Values estimated by a neural network for known or invented materials (not simulated directly).

ML-r²SCAN run on Gd3Hf7PtO20 (150) surface (Cmm2) finished: ionization energy = 5.60 eV
ML-r²SCAN run on Ag2PtIn2S5 (100) surface (Cm) finished: ionization energy = 5.29 eV
ML-r²SCAN run on Al3In9Ge2S20 (R3), (0001) surface finished: ionization energy = 5.86 eV
ML-r2SCAN+rVV10 run on KHfReN4 (10-10) surface (P321) finished: ionization energy = 4.79 eV
ML-r²SCAN run on Na2SrB2O5 (100) surface (P2_1) finished: ionization energy = 4.94 eV
ML-r²SCAN run on ordered InBi2I0.5Cl0.5O4 (01-1) surface (P-1) finished: ionization energy = 5.97 eV
ML-r2SCAN+rVV10 run on ordered AgCd0.5Zn1.5GaS4 (100) surface (P-4) finished: ionization energy = 6.19 eV
ML-r2SCAN+rVV10 run on Rb5P2I2 (100) surface (Cmce) finished: ionization energy = 2.41 eV
ML-r2SCAN+rVV10 run on SrZnSbI (001) surface (Pmma) finished: ionization energy = 4.39 eV
ML-r²SCAN run on Li4PtHfO6 (310) surface (C2) finished: ionization energy = 5.03 eV
ML-r²SCAN run on RbTlBaSiTe4 (C2/c), (110) surface finished: ionization energy = 4.57 eV
ML-r2SCAN+rVV10 run on Cu2GaBS4 (102) surface (I-42m) finished: ionization energy = 5.41 eV
ML-r²SCAN run on Cd3SiBr2 (01-12) surface (R3) finished: ionization energy = 5.25 eV
ML-r2SCAN+U+rVV10 run on CdCu2F6 (10-11) surface (P-31m) finished: ionization energy = 7.78 eV
ML-r²SCAN run on In2BN3 (20-1) surface (Cm) finished: ionization energy = 5.12 eV
ML-r²SCAN run on YInWO6 (P42nm), (110) surface finished: ionization energy = 7.06 eV
ML-r²SCAN run on K2Zn3F8 (C2/m), (100) surface finished: ionization energy = 5.10 eV
ML-r2SCAN+rVV10 run on Ba3TbTa3CuO13 (01-12) surface (P-3m1) (remark: 4f levels left out) finished: ionization energy = 5.25 eV
ML-r²SCAN run on Ca3Mg3Cd2O8 (0001) surface (P-3m1) finished: ionization energy = 5.06 eV
ML-r2SCAN+rVV10 run on Se2MnO6 (110) surface (P4_2/mnm) finished: ionization energy = 6.85 eV
ML-r²SCAN run on Sb2TeS2 (0001) surface (R3m) finished: ionization energy = 5.51 eV
ML-r²SCAN run on Sr3Fe2TeO9 (20-1) surface (C2/m) finished: ionization energy = 4.42 eV
ML-r²SCAN run on MgSiP2 (100) surface (Pna2_1) finished: ionization energy = 5.39 eV
ML-r²SCAN run on ordered CaZr0.25Ti0.75GeO5 (10-2) surface (P-1) finished: ionization energy = 6.72 eV
ML-r²SCAN run on Li3Mg2Be8B3O16 (Pc), (010) surface finished: ionization energy = 5.97 eV
ML-r²SCAN run on BaHfVCrO8 (11-2) surface (C2/m) finished: ionization energy = 5.92 eV
ML-r2SCAN+rVV10 run on CaSb2S4 (0001) surface (R-3m) finished: ionization energy = 6.16 eV
ML-r²SCAN run on Ca2Pr2O5 (001) surface (Pbca) (remark: 4f levels left out) finished: ionization energy = 4.58 eV
ML-r2SCAN+rVV10 run on KCoZrS3 (100) surface (P2_1/m) finished: ionization energy = 1.95 eV
ML-r2SCAN+rVV10 run on SnS2 (Pnma), (101) surface finished: ionization energy = 6.43 eV
ML-r²SCAN run on La8Nd7TiO24 (P-1), (001) surface (remark: 4f levels left out) finished: ionization energy = 2.24 eV
ML-r2SCAN+rVV10 run on ordered GaAs0.75P0.25 (010) surface (Pmn2_1) finished: ionization energy = 5.15 eV